Properties predicted by machine learning for real and hypothetical materials (not calculations).

Crystal  Symmetry  Theory  VB1–VB2 splitting in the spin channel of the VBM [eV]
K<sub>2</sub>ZrMn<sub>3</sub>CuO<sub>10</sub>  P2/m, no. 10  ML-r2SCAN+U  0.186
Ti5Mo2N8O5  P-43m  ML-r2SCAN+U  0.037
Ba<sub>5</sub>Cr<sub>3</sub>O<sub>12</sub>F  P2<sub>1</sub>, no. 4  ML-r2SCAN+U  0.000
C<sub>28</sub>H<sub>28</sub>NiS<sub>6</sub>O<sub>12</sub>  P-1, no. 2  ML-r2SCAN+rVV10  0.298
U(HPO<sub>3</sub>)<sub>2</sub>  P-3m1, no. 164  ML-r2SCAN+rVV10  0.017
LiCuH<sub>3</sub> (lithium copper hydride)  P6<sub>1</sub>22, no. 178  ML-r2SCAN+rVV10  0.172
C10H22Br2CuN2  C2  ML-r2SCAN+rVV10  0.165
FeNpF<sub>6</sub> (iron neptunium fluoride)  P-31m, no. 162  ML-r2SCAN+U+rVV10  0.024
Sr3MnC2O9  P-3m1  ML-r2SCAN+U  0.067
Tb2CuO4  Cmce  ML-r2SCAN+U  0.488
K<sub>2</sub>Sr<sub>2</sub>HfNp<sub>2</sub>Se<sub>3</sub>S<sub>6</sub>  C2/m, no. 12  ML-r2SCAN+rVV10  0.013
C32H28MnO10  P-1  ML-r2SCAN+rVV10  0.328
Ba<sub>2</sub>UO<sub>6</sub> (barium uranium oxide)  P4<sub>2</sub>/nmc, no. 137  ML-r2SCAN+rVV10  0.002
(NH<sub>4</sub>)<sub>2</sub>NaVF<sub>6</sub>  C2/m, no. 12  ML-r2SCAN+U  0.021
NiAs<sub>3</sub>O<sub>8</sub>  P1, no. 1  ML-r2SCAN+U  0.283
Ba<sub>2</sub>Cu<sub>2</sub>GaAlO<sub>7</sub>  Ima2, no. 46  ML-r²SCAN  0.002
RbPu(LaO3)2  C2/c  ML-r²SCAN  0.006
Cr<sub>3</sub>TeO<sub>8</sub>  P1, no. 1  ML-r2SCAN+U  0.172
Y<sub>3</sub>NiAlS<sub>7</sub> (yttrium nickel aluminum sulfide)  P1, no. 1  ML-r²SCAN  0.019
LaMnPoO<sub>6</sub>  C2/c, no. 15  ML-r2SCAN+U  0.005
C<sub>9</sub>H<sub>10</sub>MnO<sub>9</sub>  P-1, no. 2  ML-r2SCAN+U+rVV10  0.182
K<sub>4</sub>Ru<sub>4</sub>BrN<sub>3</sub>Cl<sub>20</sub>O<sub>4</sub>  C2/m, no. 12  ML-r2SCAN+rVV10  0.010
cubic perovskite BaNpO<sub>3</sub>  -  ML-r2SCAN+U  0.007